Machine-learning estimates, not calculations

ML-estimated DFT-HSE06 run on ferroelectric orthorhombic hafnium(IV) oxide, Fe-Ca pair (Fe_Hf–Ca_Hf) finished: binding energy of the complex (> 0 is attractive) for n-type limit, E_F = E_c = -0.54 eV